Q: What does ML-r²SCAN+rVV10 with HSE06 band edges give for AgCoO2(0001) [P6_3/mmc]/RbTbS2(0001) [R-3m] (remark: 4f levels left out)?
A: The valence band discontinuity ΔE_v (positive if higher in AgCoO2) is 0.38 eV.

Q: What does ML-r²SCAN+rVV10 with HSE06 band edges give for PbCl2(001) [Pnma]/BaTiO3(11-20) [R3m], fit 2?
A: The valence band discontinuity ΔE_v (positive if higher in PbCl2) is -0.07 eV.

Q: What does ML-r²SCAN+rVV10 with HSE06 band edges give for Pnma Sb2S3(101) on F-43m CdSe(100)?
A: The valence band discontinuity ΔE_v (positive if higher in Sb2S3) is -0.47 eV.

Q: What does ML-r²SCAN+rVV10 with HSE06 band edges give for Sr3Sn2O7(100) [Cmcm]/BeTe(110) [F-43m]?
A: The valence band discontinuity ΔE_v (positive if higher in Sr3Sn2O7) is -2.06 eV.